Estimates, from a fitted model

# ML-estimated band-gap energy [eV]; ML-estimated heat of formation [eV atom⁻¹]
Rb2Sn2S5 = 2.4 -0.91
GeTl2S3 (Fm-3m) = 2.1 -0.44
Pt2SbS2I3 = 1.3 -0.32
Tl2HgSnS4 = 1.8 -0.39
Pr0.6La1.4TeO6 = 4.1 -2.81
InSe0.9Te0.1 (P-6m2, No. 187) = 1.2 -0.58
Mg2PCl2 = 3.1 -1.62
Ge0.74O2Ti0.042V0.168 = 3.4 -2.05
La2C0.99I0.01F2 = 1.2 -2.65
K0.992Lu0.896Dy0.2Gd0.03S2 = 3.7 -2.12
K4CdH6 = 4.3 -0.24
CsPbBr0.57Cl2.43 (Pnma, No. 62) = 2.8 -1.62
Y4Ge3S12 = 2.6 -1.47
BaNd2Zn2O7 = 3.9 -2.85
Ca0.83Fe0.17O = 3.0 -2.95
BaNaSiB5O11 = 5.7 -2.86
Fe1.94B2Pb0.06O5 = 3.5 -2.15
Rb3Er3Ta4S16 = 1.7 -1.57
H12S24Ge6Cu6 = 2.4 -0.34
KScSe2 = 2.4 -1.84
Li2FeMnS4 = 1.5 -1.01
Hg0.3Ga0.7Sb0.8S0.2 = 0.46 -0.23
Ga0.98Sb1.02Te0.06 = 0.71 -0.22
Mg0.97Ga1.9206Fe0.0594O4 = 4.4 -2.52